ML-r2SCAN+rVV10 gives trigonal niobium sulfide Nb2S5 in #150 (remark: without LO-TO splitting) a highest optical phonon frequency at Γ of 486 1/cm.
ML-PBEsol+U predicts that monoclinic CoVAs2O8 in #11 (remark: without LO-TO splitting) has a highest optical phonon frequency at Γ of 968 1/cm.